- interface of BiGaO3 with PbTiO3, strained to SrTiO3 (001): an ML model of a dielectric-dependent hybrid + spin-orbit coupling (remark: this method failed a lab check) conduction band offset E_c(PbTiO3) − E_c(BiGaO3) -0.51 eV
- ScGeNbO6 [R-3]: ML-HSE06 hybrid DFT estimated electronic band gap 4.63 eV
- amorphous 57.1ZrO2-27.9Nb2O5-15La2O3 (mol%): ML-r2SCAN meta-GGA (remark: a learned potential made the glass) ε_s 23.5
- Hf3GeNbO6(SbO4)3 [Cm], neutral O vacancy, O-rich: ML-r2SCAN meta-GGA E_f 2.40 eV